Estimates, from a fitted model

Columns: ML-estimated bulk modulus [GPa]; ML-estimated Debye characteristic temperature [K]; ML-estimated T_m [kelvin]; ML-estimated volume per atom [Å³ per atom]; ML-estimated enthalpy of formation [eV per atom]
CeCoO3, 160 405 1800 11.8 -2.71
Br1 Cr1 Se1, 19 213 1100 23 -0.86
Mg2 N1, 80 572 1500 14.3 -0.71
Bi2 Mg1 S4, 41 214 1100 25 -0.67
Bi1 Ca1 I1 O2, 41 202 1300 22 -1.95
Te3W, 29 139 1100 29 -0.04
Ba1 I3 Li1, 20 148 840 36 -1.83
Cr3 Mn3 O11 Rb1, 110 478 1600 11.8 -2.16
Ba0.81Sr0.19TiGeO5, 100 423 1600 13.5 -2.88
La2Ti2Pt5, 130 208 1800 19.2 -1.03
Al5Hf4, 120 347 1900 18.3 -0.45
Br1 Li1 O8 Si3 (P-1), 44 419 1000 13.8 -2.42
Al2 Mn6 O1, 110 424 1400 12.7 -0.54
Rh1 Tb6 Te2, 61 185 1700 27 -0.97
Al0.2B0.8S (R-3m), 39 447 1300 15.3 -0.77
CeRhGa, 100 206 1400 19.8 -0.86
Hf1 Rh2, 220 297 2100 15.8 -0.74
Re0.3Cr0.7B2, 280 752 2300 8.1 -0.38
Hf0.8Tb0.2C0.98, 210 527 3700 13.4 -0.96
Ge1 Ni2 Zr1, 160 340 1700 14.1 -0.70
EuCu1.4875Li0.2625P2, 73 300 1300 17.6 -0.82
Cs2 S1 Se4, 12 124 640 35 -0.74
Co2Se3, 90 322 1200 16.5 -0.37
Ba1 Er1 Se3, 50 204 1700 29 -2.08
Cd0.97Ni0.03O, 150 341 1600 12.9 -1.32
B1 Ge3 Na1 O8, 80 476 1300 11.6 -2.15
Al2 Ba1 Dy2 O7, 160 515 2100 12.2 -3.66
Mn1 Pd3 S4, 90 259 1200 18.0 -0.53
S1 Sc2, 90 434 2100 19.6 -1.46
YFe1.4Si2Ni0.6, 130 468 1700 15.1 -0.69
Fe1 O6 Sr3 Y1, 120 432 2000 14.4 -3.02
Co1 I3, 14 122 560 34 -0.26